Estimated by a model fitted to DFT

ML-predicted HSE run on α-quartz silica, Fe substituting for Si complexed with S substituting for O (remark: shallow levels aren't counted) finished: (0/1−) acceptor level above the valence band = 3.51 eV
estimated HSE run on zinc-blende ZnS (space group F-43m, No. 216), Te substituting for S complexed with interstitial O finished: binding energy (Te_{S}[1+] + O_{i}[1+] ⇌ (Te_{S}–O_{i})[2+], positive = bound) = 0.6 eV
ML-HSE run on beta-silicon nitride, Si vacancy complexed with interstitial Be (remark: shallow levels aren't counted) finished: (2−/3−) triple acceptor level below the conduction band = 0.52 eV
ML-predicted HSE run on diamond-cubic Ge (space group Fd-3m), vanadium (V, which isn't a vacancy) on Ge's site next to a vacancy of Ge finished: binding energy (vanadium_{Ge}[1−] + V_{Ge}[1−] ⇌ (vanadium_{Ge}–V_{Ge})[2−], positive = bound) = 1.54 eV
ML-predicted HSE run on zinc-blende SiGe (space group F-43m), Cr on Si's site next to Sb on Ge's site, an ordered alloy (remark: shallow levels aren't counted) finished: (1+/0) donor level below the conduction band = 0.5 eV
ML-HSE run on m-zirconia, Te substituting for O complexed with Ti substituting for Zr (remark: shallow levels aren't counted) finished: (6+/4+) transition level below the conduction band = 4.59 eV
ML-HSE run on cubic Y2O3 (space group Ia-3), interstitial Be next to interstitial Cl (remark: shallow levels aren't counted) finished: (2+/1+) double donor level above the valence band = 1.9 eV
surrogate HSE run on cubic boron nitride, Ti substituting for B complexed with interstitial Fe finished: binding energy (Ti_{B}[1−] + Fe_{i}[0] ⇌ (Ti_{B}–Fe_{i})[1−], positive = bound) = 1.68 eV
surrogate HSE run on MgO (space group Fm-3m), Ag on Mg's site next to N on O's site finished: binding energy (Ag_{Mg}[0] + N_{O}[0] ⇌ (Ag_{Mg}–N_{O})[0], positive = bound) = 0.76 eV
estimated HSE run on zinc-blende InP (space group F-43m), N on P's site next to a vacancy of In finished: binding energy (neutral defects, positive = bound) = 0.16 eV
surrogate HSE run on 4H-silicon carbide, S substituting for C complexed with Sb substituting for Si finished: binding energy (S_{C}[0] + Sb_{Si}[1+] ⇌ (S_{C}–Sb_{Si})[1+], positive = bound) = 0.63 eV
ML-predicted HSE run on wurtzite ZnO (space group P63mc), Li on Zn's site next to interstitial Be finished: binding energy (EF at the VBM, positive = bound) = 1.73 eV
ML-HSE run on beta-gallium oxide, interstitial H complexed with interstitial Ni finished: binding energy (H_{i}[1+] + Ni_{i}[1+] ⇌ (H_{i}–Ni_{i})[2+], positive = bound) = -0.33 eV
estimated HSE run on CuAu-I ordered InGaAs2 (space group P-4m2, No. 115), Mg substituting for In complexed with Sc substituting for Ga, an ordered alloy finished: binding energy (neutral defects, positive = bound) = -0.01 eV
ML-HSE run on baddeleyite-type hafnium oxide, Mn substituting for Hf complexed with Ti substituting for Hf finished: binding energy (Mn_{Hf}[1+] + Ti_{Hf}[0] ⇌ (Mn_{Hf}–Ti_{Hf})[1+], positive = bound) = 0.15 eV
ML-predicted HSE run on HfZrO4 (space group Pc), Ga on O's site next to Sc on Hf's site, an ordered alloy (remark: shallow levels aren't counted) finished: (1−/2−) double acceptor level above the valence band = 3.47 eV
ML-HSE run on α-Al2O3 (space group R-3c), F on O's site next to In on Al's site (remark: shallow levels aren't counted) finished: (1+/1−) transition level above the valence band = 6.59 eV
ML-predicted r²SCAN run on WC-type tantalum nitride, Mo–vacancy pair moving on the N sublattice finished: migration barrier = 4.81 eV
surrogate HSE run on bixbyite indium oxide, As substituting for O complexed with Sn substituting for In (remark: shallow levels aren't counted) finished: (4+/2+) transition level above the valence band = 1.16 eV
surrogate HSE run on zinc-blende gallium arsenide, As vacancy complexed with interstitial K finished: binding energy (V_{As}[1+] + K_{i}[1+] ⇌ (V_{As}–K_{i})[2+], positive = bound) = 0.4 eV
ML-HSE run on carbon (C) (space group Fd-3m, No. 227), substitutional N complexed with interstitial N finished: binding energy (EF at the VBM, positive = bound) = 0.46 eV
estimated HSE run on tetragonal germanium dioxide, interstitial K complexed with interstitial N finished: binding energy (K_{i}[1+] + N_{i}[2+] ⇌ (K_{i}–N_{i})[3+], positive = bound) = -0.36 eV
estimated r²SCAN run on wurtzite gallium nitride, diffusion of interstitial F, q=+1 finished: migration barrier = 1.82 eV
estimated HSE run on anatase titanium dioxide, interstitial Cl complexed with interstitial Ni (remark: shallow levels aren't counted) finished: (2+/1+) double donor level above the valence band = 2.58 eV
surrogate HSE run on diamond cubic Si (space group Fd-3m), interstitial Li next to interstitial vanadium (V, which isn't a vacancy) finished: binding energy (Li_{i}[1+] + vanadium_{i}[1+] ⇌ (Li_{i}–vanadium_{i})[2+], positive = bound) = -0.05 eV
ML-estimated HSE run on zinc-blende gallium antimonide (space group F-43m, No. 216), Ca substituting for Ga complexed with a native Sb interstitial finished: binding energy (Ca_{Ga}[1−] + Sb_{i}[0] ⇌ (Ca_{Ga}–Sb_{i})[1−], positive = bound) = 0.28 eV
ML-HSE run on wurtzite AlN (space group P63mc), O on N's site next to interstitial Na finished: binding energy (EF at the VBM, positive = bound) = -0.67 eV
estimated HSE run on hexagonal La2O3 (space group P-3m1), Ti on La's site next to interstitial Cu (remark: shallow levels aren't counted) finished: (0/2−) transition level above the valence band = 4.71 eV
ML-estimated HSE run on zinc-blende ZnSe, diffusion of interstitial Be, q=+2 finished: migration barrier = 0.67 eV